# Properties predicted by machine learning for materials that may not exist (not first-principles results)

## Ba2Sr(BO3)2 in #12, Sr on the Ba site, at the defect's most favorable μ limit
ML-r2SCAN with HSE06 band edges results
remark: further charges may be stable
E_form (EF at midgap): 0.14 eV

## BaCuScTe2Se in #63, substitutional Sb impurity at the Se site
ML-HSE06 results
remark: further charges may be stable
ε(0/+) − Ev: 0.01 eV

## TiN(110)/ML PdS2 contact
ML-r2SCAN+rVV10 results
unrelaxed work of separation W_sep: 2.48 J/m^2

## La5Si6Ni3Sn3 in #216
ML-r²SCAN results
plasma energy: 1.92 eV

## K2USbMo3O15 in #225
ML-r2SCAN+U and HSE06 results
static k value: 14.5

## amorphous Al0.46Zn0.37Sn0.17O1.4
ML-r2SCAN+rVV10 results
remark: a learned potential made the glass
mass density (ρ): 4.70 g/cc

## Ti2SiC in #194, (11-20) slab
an ML model of the study of adsorption in HSE06 (starting from r2SCAN's structures) results
hybrid-DFT (HSE06) adsorption energy for *O: -2.23 eV

## cubic TiN(100) deposited on monoclinic InGa3N4(010) [wurtzite (11-20)]
ML-r2SCAN+rVV10 results
remark: this method failed a lab check
W_sep: 1.64 J/m^2

## Cd8Te7S in #2, Cd vacancy (V_Cd) diffusion, ion charge: 2, path: the easiest
ML-HSE06 on a learned potential's paths results
activation energy for migration: 0.86 eV

## BaCa2O3 in #1, neutral missing O atom, at the O-rich extreme
ML-r²SCAN results
formation energy: 6.46 eV

## Pb4MgPS4 in R3m, (11-20) surface
ML-r2SCAN+rVV10 results
E_surf: 0.45 J/m^2

## VGe15B8As8 in #5
ML-r²SCAN results
enthalpy of formation: 0.03 eV per atom

## crystalline Mo3NbN4 on amorphous ZrO2
ML-r²SCAN results
remark: a learned potential made the glass; this method failed a lab check
effective gate work function φm,eff: 3.78 eV

## Ba3SbN in #194, substitutional Sm impurity at the Ba site
ML-HSE06 results
remark: further charges may be stable; 4f levels left out
ε(0/+) − Ev: 1.43 eV

## NaMgCl3 in #62
ML-r²SCAN results
ε_elec from r2SCAN: 2.74

## amorphous Si61Al36Sr3 oxide
ML-r²SCAN results
remark: a learned potential made the glass
E_form: -2.99 eV per atom